ML estimates for real and hypothetical materials (not calculations)

## Ag3CrF8 (space group P1, #1)
ML-r²SCAN+U results
bulk modulus B: 40.9 GPa